Surrogate-model predictions

According to ML-predicted r²SCAN+rVV10, a LaCuO3 (01-12)/LaRhO3 (100) junction (remark: this method failed a lab check: work of separation) has an ideal work of separation of 2.31 J/m².
According to ML-predicted r²SCAN+rVV10, a WO3 (001)/Cu2CdSnS4 (001) junction has an ideal work of separation of 0.43 J/m².
According to ML-predicted r²SCAN+rVV10, a RuO2 (110)/Mo2N (001) junction has an ideal work of separation of 3.07 J/m².
At the ML-predicted r²SCAN+rVV10 level, a WB (112)/Ni3P (110) junction shows an ideal work of separation of 3.39 J/m².
According to ML-predicted r²SCAN+rVV10, a ZrH2 (101)/Nb3B4 (101) junction has an ideal work of separation of 3.22 J/m².
At the ML-predicted r²SCAN+rVV10 level, a Pt (111)/Ru7B3 (0001) junction shows an ideal work of separation of 4.59 J/m².
At the ML-predicted r²SCAN+rVV10 level, P63/mmc Hf2S(0001) on I4/mmm PbF4(001) (remark: this method failed a lab check: work of separation) shows an ideal work of separation of 8.88 J/m².
At the ML-predicted r²SCAN+rVV10 level, a La10Si8O3 (10-10)/Ta2AlC (0001) junction shows an ideal work of separation of 3.24 J/m².
At the ML-predicted r²SCAN+rVV10 level, P63/mmc Ti(10-10) on P4/mmm CoPt(100) shows an ideal work of separation of 5.66 J/m².
At the ML-predicted r²SCAN+rVV10 level, a Ti4O5 (101)/ZrTe5 (010) junction shows an ideal work of separation of 1.59 J/m².
According to ML-predicted r²SCAN+rVV10, P4/mmm MnIr(101) on P4/nmm TmOI(001) (remark: this method failed a lab check: work of separation) has an ideal work of separation of 0.71 J/m².
At the ML-predicted r²SCAN+rVV10 level, Pm-3m YPt3(110) on Pa-3 PtAs2(100) (remark: this method failed a lab check: work of separation) shows an ideal work of separation of 2.98 J/m².
At the ML-predicted r²SCAN+rVV10 level, a TaNi2 (112)/ZnGeP2 (110) junction (remark: this method failed a lab check: work of separation) shows an ideal work of separation of 3.2 J/m².
According to ML-predicted r²SCAN+rVV10, a DyH2 (111)/CuInTe2 (001) junction (remark: this method failed a lab check: work of separation) has an ideal work of separation of 1.2 J/m².
At the ML-predicted r²SCAN+rVV10 level, Cmcm V2B3(010) on R-3m CuGaO2(01-12) (remark: this method failed a lab check: work of separation) shows an ideal work of separation of 2.42 J/m².
At the ML-predicted r²SCAN+rVV10 level, an AgAlTe2 (110)/hexagonal CdSe (11-20) junction shows an ideal work of separation of 0.28 J/m².
According to ML-predicted r²SCAN+rVV10, a body-centered cubic W (110)/Nb3Si (110) junction has an ideal work of separation of 5.7 J/m².
At the ML-predicted r²SCAN+rVV10 level, a BaAg5 (0001)/YPd3 (100) junction shows an ideal work of separation of 2.74 J/m².
According to ML-predicted r²SCAN+rVV10, an Ir (111)/Pd2Ge (10-10) junction has an ideal work of separation of 3.6 J/m².
According to ML-predicted r²SCAN+rVV10, an Ag (110)/cubic CdSe (110) junction (remark: this method failed a lab check: work of separation) has an ideal work of separation of 0.9 J/m².
At the ML-predicted r²SCAN+rVV10 level, NiAl (110) in contact with GeO2 (101) (rutile structure) (remark: this method failed a lab check: a work of adhesion's change between two substrates) shows an ideal work of separation of 2.22 J/m².
At the ML-predicted r²SCAN+rVV10 level, a W2C (111)/ZnAl2S4 (100) junction (remark: this method failed a lab check: work of separation) shows an ideal work of separation of 2.2 J/m².
According to ML-predicted r²SCAN+rVV10, a NaBr (110)/BaBiO3 (111) junction has an ideal work of separation of 0.59 J/m².
According to ML-predicted r²SCAN+rVV10, Fm-3m Ag(100) on R-3 CrGeTe3(0001) (remark: this method failed a lab check: work of separation) has an ideal work of separation of 0.77 J/m².